Rough figures, taken from calculations and perturbed at random

approximate HSE06 run on HfO2 [Pca21], La on Hf's site next to Y on Hf's site finished: (0/−2) CTL above the VBM = 1.2 eV
approximate HSE06 run on wurtzite AlN [P63mc], N vacancy (remark: at or just beyond a band edge in HSE06) finished: (−2/−3) CTL above the VBM = 5.17 eV
approximate HSE06 run on θ-Al₂O₃ [C2/m], Al-site Ga complexed with Al-site Mg (Ga_Al–Mg_Al) finished: pair binding energy for n-type limit, E_F = E_c (> 0 is attractive) = -0.18 eV
approximate HSE06 run on 4H-CSi [P6₃mc], C-on-Si antisite complexed with Si-site Mg (C_Si–Mg_Si) finished: pair binding energy for C_Si× + Mg_Si′′ -> (C_Si–Mg_Si)′′ (> 0 is attractive) = 0 eV
approximate HSE06 run on wurtzite GaN, Ga-site Ge complexed with N-site P (Ge_Ga–P_N) finished: pair binding energy for n-type limit, E_F = E_c (> 0 is attractive) = 0.05 eV